Surrogate-model predictions

| Compound | Space group | Case | Theory | Remark | Result |
|---|---|---|---|---|---|
| α-quartz SiO2 | P3221 | Si interstitial beside a C_O substitution | ML-predicted HSE06 | shallow levels aren't counted | transition level for 0/-1 relative to the VBM 6.69 eV |
| θ-Al2O3 | - | Ag on Al's site next to F on O's site | estimated HSE06 | shallow levels aren't counted | ε(+1/0) − E_V 0.7 eV |
| rutile SnO2 | P42/mnm | Mg substituting for Sn next to substitutional Si on the Sn sublattice | ML-HSE06 | shallow levels aren't counted | (+1/0) level measured from the valence band maximum 0.64 eV |
| HfO2 | Pca21 | K_Hf-V_Hf complex | estimated HSE06 | shallow levels aren't counted | -1/-2 ionization level above the VBM 1.88 eV |
| 4H-SiC | - | Mg_C-N_C pair | ML-HSE06 | shallow levels aren't counted | E(0/-1) − E_VBM 1.55 eV |
| alpha-GaN | - | Mn on Ga's site next to Mn on Ga's site | ML-predicted HSE06 | shallow levels aren't counted | (-1/-2) level measured from the valence band maximum 2.3 eV |
| c-Si | - | complex of palladium at a silicon site and antimony at a silicon site | surrogate HSE06 | shallow levels aren't counted | transition level above valence band (+1/0) 0.52 eV |
| hafnon, HfSiO4 | - | Na on Si's site next to interstitial C | surrogate HSE06 | shallow levels aren't counted | transition level above valence band (+3/+1) 1.88 eV |